Machine-learning estimates, not calculations

| crystal | symmetry | case | functional | remark | E(+2/+1) - E_VBM [eV] |
|---|---|---|---|---|---|
| hafnium oxide (HfO2) | Pca21 | defect pair of interstitial nitrogen and a lithium substitutional on hafnium (N_i–Li_Hf) | ML-predicted DFT-HSE06 | shallow levels aren't counted | 1.45 |